# Neural-network predictions for possibly hypothetical materials

compound, space group, system, method, specific surface energy [J m⁻²]
YBi7Cr4O24 (11-1) surface, "P1, no. 1", -, ML-r2SCAN, 0.4
CaBr4 (101) surface, "P-1, no. 2", -, ML-r2SCAN+rVV10, 0.2
strontium selenide (100) surface, "Fm-3m, no. 225", -, ML-r2SCAN+rVV10, 0.5
YNi5Si (001) surface, "P4/mmm, no. 123", -, ML-r2SCAN, 1.7
Rb2U2S7, C2/m, (20-1) surface, ML-r2SCAN, 0.2
SnSeS, Ima2, (001) surface, ML-r2SCAN+rVV10, 0.1
In12C5S8 (101) surface, "I-4, no. 82", -, ML-r2SCAN+rVV10, 0.9
indium oxyiodide (100) surface, "P21/c, no. 14", -, ML-r2SCAN, 0.1
Th4Se3, I-43d, (211) surface, ML-r2SCAN+rVV10, 1.2
CrSc13 (100) surface, "Fm-3c, no. 226", -, ML-r2SCAN, 1.2
Ti3In (221) surface, "Pm-3n, no. 223", -, ML-r2SCAN, 1.9
Nb4InGaS2, P-6m2, (20-21) surface, ML-PBEsol, 1.5